Estimates, from a fitted model

fwiw the ML-estimated elastic constant C13 of BN₀.₉₉O₀.₀₁ is 102 gigapascals
fwiw the ML-estimated a lattice parameter of cubic Ni₄Sb₆.₃Sn₅.₇ (Im-3) is 9.33 Å
fwiw the ML-estimated ΔH_f of Dy₂Zr₂O₇ is -3.8 eV/atom
fwiw the ML-estimated linear coefficient of thermal expansion of LiFe6Ge7 is 17.7 ppm/°C
fwiw the ML-estimated band gap of AlSn2AsS5 is 2.39 eV
fwiw the ML-estimated elastic constant C33 of CsLiSeO4 is 44.4 GPa
fwiw the ML-estimated ΔH_f of ErMo₄Al₈ is -0.36 eV/atom
fwiw the ML-estimated thermal conductivity of Al0.9Ga0.1As is 4.89 W/m·K
fwiw the ML-estimated direct bandgap of Sn0.9P0.1S2 is 1.9 electronvolts
fwiw the ML-estimated band gap of ZnW₀.₅Mo₀.₅O₄ is 3.29 eV
fwiw the ML-estimated ΔH_f of Lu₅Pt₃ is -0.9 eV/atom
fwiw the ML-estimated volume per atom of Re₃O₄Cl is 14.59 Å³/atom
fwiw the ML-estimated ΔH_f of Bi2B5F21 is -2.7 eV/atom
fwiw the ML-estimated linear coefficient of thermal expansion of Sr₃.₆Ca₀.₄As₂.₆ is 18.9 ppm/°C
fwiw the ML-estimated volume per atom of I₅Pb₂Tl is 38.1 Å³/atom
fwiw the ML-estimated linear coefficient of thermal expansion of Y₂Pt₂O₇ is 9.6 ppm/°C